Rough figures, taken from calculations and perturbed at random.

For a system consisting of the (F<sub>O</sub>–F<sub>O</sub>) defect complex in wurtzite BeO (P6<sub>3</sub>mc) (remark: F_O–F_O(-3) may not be converged), the approximate HSE06 hybrid DFT E<sub>CBM</sub> - E(3-/2-) is about 1.24 eV.
The E<sub>CBM</sub> - E(+/2+) obtained with approximate HSE06 hybrid DFT for the (In<sub>Ga</sub>–Li<sub>Ga</sub>) defect complex in beta-Ga<sub>2</sub>O<sub>3</sub> (C2/m) (remark: the host may rearrange around In_Ga–Li_Ga(+2); the host may rearrange around In_Ga–Li_Ga(+1)) is 3.7 eV.
For the E<sub>CBM</sub> - E(3-/2-) for the (Sr<sub>Zr</sub>–V<sub>O</sub>) defect complex in monoclinic ZrO<sub>2</sub> (remark: at or just beyond a band edge in HSE06), the approximate PBE0 value is about 0.20 eV.
The E<sub>CBM</sub> - E(-/0) obtained with approximate HSE06 hybrid DFT for the (F<sub>O</sub>–Si<sub>Hf</sub>) defect complex in hafnon (HfSiO<sub>4</sub>) is 2.10 eV.
For a system consisting of interstitial C next to interstitial H in C (Fd-3m), the approximate HSE06 hybrid DFT E<sub>CBM</sub> - E(-/0) is about 0.82 eV.
What does approximate HSE06 hybrid DFT give for the E<sub>CBM</sub> - E(2-/-) of the (C<sub>O</sub>–Ge<sub>Si</sub>) defect complex in α-quartz SiO<sub>2</sub> (remark: C_O–Ge_Si can rearrange into a lower defect)? 2.18 eV.
For the (C<sub>S</sub>–Mo<sub>W</sub>) defect complex in 2H-WS<sub>2</sub>, the approximate HSE06 hybrid DFT E<sub>CBM</sub> - E(-/0) is about 1.1 eV.
The short answer is that the approximate HSE06 hybrid DFT E<sub>CBM</sub> - E(0/+) for Ba on Hf's site next to Sn on Hf's site in monoclinic HfO2 (P21/c) (remark: the host may rearrange around Ba_Hf–Sn_Hf(+1); a lower state of Ba_Hf–Sn_Hf(+1) may be missing; the host may rearrange around Ba_Hf–Sn_Hf(0)) is about 4.74 eV.
[approximate HSE06 hybrid DFT] The E<sub>CBM</sub> - E(-/0) for the (Lu<sub>Hf</sub>–Ta<sub>Hf</sub>) defect complex in monoclinic HfO<sub>2</sub> is about 0.5 eV.
